Output of a DFT surrogate for possibly hypothetical materials (not simulated directly)

- I41md NbAs(001) on Amm2 BaTiO3(010): ML-r2SCAN+rVV10 with HSE06 band edges (remark: this method failed a lab check) electron barrier 0.2 eV
- Mo2B2O9 (10-2) surface (P2_1/c, No. 14): ML-DFT-r2SCAN ionization energy 8.5 eV
- gadolinium/AlGaSb2(110) contact: ML-DFT-r2SCAN interface energy -2.3 J/m²
- Cu2CdGe3S8 (C2), (001) surface: ML-RPBE adsorption energy of CH3 by RPBE 1.1 eV
- Hf4RhIn (P4/mmm), (103) surface: ML-DFT-r2SCAN work function 4.2 eV
- KRbNa3Tl3F12 (P2_1/c, No. 14): ML-r2SCAN+U and HSE06 static dielectric constant 10
- V in Al at 800 K: ML-DFT-r2SCAN free energy of segregation to grain boundaries -0.2 eV
- Tm6Ir2O (P2_1/c, No. 14): ML-DFT-r2SCAN (remark: 4f levels left out) estimated band gap 0.0 eV
- ZrAu2Al2 (111) surface (F-43m, No. 216): ML-RPBE adsorption energy of CH3 by RPBE 0.4 eV
- a-Se-S-Ge (19 at.% S and 18 at.% Ge, balance Se): an ML model of a learned potential density 3.6 g/cm³
- Ca2In/SiGe(001) contact: ML-r2SCAN with HSE06 band edges (remark: this method failed a lab check) electron barrier 0.4 eV
- crystalline W3Mo on amorphous ZrO2 with 7 O/nm² between them: ML-DFT-r2SCAN (remark: a learned potential made the glass; this method failed a lab check) effective work function 4.2 eV
- BiMn3 (I4/mmm, No. 139): ML-r2SCAN+rVV10 estimated band gap 0.0 eV
- Cs4Po2As2Se3 (Pnma): ML-r2SCAN+rVV10 mean electron effective mass 0.8 m_e
- amorphous S79P21 oxide: ML-r2SCAN+rVV10 (remark: a learned potential made the glass) Young's modulus 43 GPa
- PtO2 (Fm-3m, No. 225), O_i defect: ML-DD-RSH-CAM (remark: further charges may be stable) transition level above valence band (+1/0) 0.9 eV
- cubic lanthanum oxide (110) with a pyrochlore lutetium stannate (110) overlayer: ML-r2SCAN+rVV10 with HSE06 band edges valence offset (film less substrate) -0.6 eV
- Sn2TaS2 (P63/mmc): ML-r2SCAN+rVV10 formation energy -0.7 eV/atom
- cubic Laves phase YPt2(100)/cubic Laves phase HfMo2(100) interface: ML-r2SCAN+rVV10 (remark: this method failed a lab check) work of separation 4.4 J/m²
- CoSnTa2O8 (Cmcm): ML-DFT-HSE06 electronic permittivity 4.6
- film of crystalline HfTa on a-HfO2, interfacial oxygen 2 nm⁻²: ML-DFT-r2SCAN (remark: a learned potential made the glass) unrelaxed work of separation 3.5 J/m²
- cadmium(0001)–rutile-type iridium oxide (100) interface: ML-r2SCAN+rVV10 (remark: this method failed a lab check) work of separation 1.9 J/m²
- BaNi3 (P63/mmc): ML-DFT-r2SCAN formation energy 0.1 eV/atom
- MnS (P4/nmm, No. 129): ML-DFT-r2SCAN (remark: without LO-TO splitting) highest zone-center phonon frequency 307 cm-1